Estimates for ideal, clean interfaces

With ML-predicted r2SCAN+rVV10, we obtain for Hf2Si(101) [I4/mcm] with a Mg(10-10) [P63/mmc] overlayer a work of separation per unit area of 2.06 J m-2.
Calculations on Li2CN2(100) [I4/mmm] with a PtGe(001) [Pnma] overlayer with ML-predicted r2SCAN+rVV10 (remark: this method failed a lab check: work of separation) yield a work of separation per unit area of 0.66 J m-2.
Calculations on Pd(111) [Fm-3m] with a WC(10-11) [P-6m2] overlayer with ML-predicted r2SCAN+rVV10 yield a work of separation per unit area of 4.54 J m-2.
With ML-predicted r2SCAN+rVV10, we obtain for NdSF(001) [P4/nmm] with an Ag(100) [Fm-3m] overlayer (remark: this method failed a lab check: work of separation) a work of separation per unit area of 1 J m-2.